A fitted model's guesses for possibly hypothetical materials (not simulated directly):

CoZnS₂(110) (Pmc2₁), from the bulk band edges by ML-r2SCAN => ionization potential 5.9 eV
C₁₄H₈N₂O₆U(121̄) (P1̄), from the bulk band edges by ML-r2SCAN => ionization potential 6.6 eV
SrCrCo₅NiP₂O₁₉(001) (P1̄), from the bulk band edges by ML-r2SCAN+U => ionization potential 5.2 eV
Ba₂GaTaO₆(101) (I4/m), from the bulk band edges by ML-r2SCAN => ionization potential 4.9 eV
Sr3InP3 (Cmce), (100) surface, from the bulk band edges by ML-r2SCAN+rVV10 => ionization potential 3.7 eV
BaMgCrF₇(121̄) (P2₁/c), from the bulk band edges by ML-r2SCAN+U => ionization potential 7.7 eV
perite (PbBiO₂Cl), (010) face, from the bulk band edges by ML-HSE06 => ionization potential 7.0 eV
manganese(II) orthosilicate(010) (Pnma), from the bulk band edges by ML-r2SCAN+U => ionization potential 5.5 eV
Mg₃Ni₂O₇(010) (Cmc2₁), from the bulk band edges by ML-r2SCAN+U => ionization potential 6.6 eV
MgWMo₂Se₆(011̄) (P1), from the bulk band edges by ML-HSE06 => ionization potential 5.2 eV
Y6MoO12 (R-3), (11-26) surface, from the bulk band edges by ML-r2SCAN => ionization potential 6.1 eV
K₂SrZn₂O₄(110) (C2/m), from the bulk band edges by ML-HSE06 => ionization potential 4.3 eV
Cs₄SnGe₈(313̄) (Cm), from the bulk band edges by ML-r2SCAN => ionization potential 3.2 eV
La₃AlO₃N₂(101) (Pnma), from the bulk band edges by ML-HSE06 => ionization potential 3.6 eV
Sr₃Ta₂O₈(0001) (R3̄m), from the bulk band edges by ML-HSE06 => ionization potential 5.3 eV
HfNb₂HgO₈(140) (Amm2), from the bulk band edges by ML-r2SCAN => ionization potential 7.4 eV
Sr2SiS4 (Ama2), (010) surface, from the bulk band edges by ML-HSE06 => ionization potential 5.1 eV
K2Ca5Cd2Se2O12 (C2/c), (001) surface, from the bulk band edges by ML-HSE06 => ionization potential 3.8 eV
GeSbBr8 (Cm), (110) surface, from the bulk band edges by ML-r2SCAN+rVV10 => ionization potential 7.0 eV
C₂Ge₃O₈(102) (P2₁/c), from the bulk band edges by ML-r2SCAN => ionization potential 7.0 eV
orthorhombic potassium calcium trichloride(102), from the bulk band edges by ML-HSE06 => ionization potential 8.2 eV
K₂Ag₂ThS₄(110) (C2/m), from the bulk band edges by ML-HSE06 => ionization potential 4.9 eV
In3VO7 (R3m), (11-20) surface, from the bulk band edges by ML-r2SCAN => ionization potential 7.5 eV
Li4CuTaO6 (C2), (100) surface, from the bulk band edges by ML-r2SCAN => ionization potential 5.9 eV
indium zinc sulfide(111) (Fd3̄m), from the bulk band edges by ML-HSE06 => ionization potential 6.6 eV
CoIrSb₆(100) (Pn3̄), from the bulk band edges by ML-HSE06 => ionization potential 4.7 eV
RbCu2O2 (I41/amd), (112) surface, from the bulk band edges by ML-HSE06 => ionization potential 5.0 eV
MgVO₂(112̄3) (R3̄m), from the bulk band edges by ML-HSE06 => ionization potential 2.9 eV
Ba₂PtSnO₆(0001) (R3̄m), from the bulk band edges by ML-HSE06 => ionization potential 4.6 eV
lanthanum orthovanadate(201) (P4/nbm), from the bulk band edges by ML-HSE06 => ionization potential 7.9 eV
CsPaB₂O₆(010) (Pmn2₁), from the bulk band edges by ML-HSE06 => ionization potential 6.7 eV
BaN₁₀(110) (Cmc2₁), from the bulk band edges by ML-HSE06 => ionization potential 7.1 eV